Estimates, from a fitted model

# ML-estimated formation enthalpy [eV/at.]; ML-estimated bulk modulus [gigapascals]; ML-estimated room-temperature thermal conductivity [W m⁻¹ K⁻¹]; ML-estimated Debye temperature θ_D [K]
Ni₃Te₉Y -0.46 62 11.3 230
Eu₂SrBi₂O₄F₄ (I4/mmm, no. 139) -2.98 80 1.43 280
Sc-Mg-Pb compound Sc₄.₃Mg₀.₇Pb₃ -0.59 67 5.4 240
Eu-Pt compound Eu₁₃Pt₄ -0.66 26 1.96 130
strontium calcium oxide (SrCaO₂) (Cmcm, no. 63) -3.18 100 7.0 500
La-In compound La₂In₁₇ (R-3m, no. 166) -0.28 49 20.9 170
Nb-Pt compound Nb₅Pt₂ -0.39 240 8.0 300
DyH₁₀N₂Br₅O -0.96 17 0.80 200
rubidium aluminum zinc sulfide (Rb₆Al₂ZnS₇) -1.46 23 0.70 200
CaClO (P4/nmm) -2.58 33 3.04 300
Cu-Pd compound Cu₁₉Pd₁₂ -0.13 160 185 310
Si₂Ag₆S₇ -0.44 47 0.311 190
calcium telluride (Ca₂Te₆) -0.86 31 8.3 180
MnMg2 0.03 53 18.6 390
rubidium oxide (Rb₂O₅) -0.81 18 0.95 190
ZnH₂SeO₅ -1.15 50 1.99 360